Machine-learning estimates, not calculations

At the ML-predicted HSE06 level, F on O's site next to Nb on Si's site in alpha-quartz SiO2 (P3221) shows a pairing energy for Fermi energy at mid-gap (energy released on pairing) of 0.27 eV.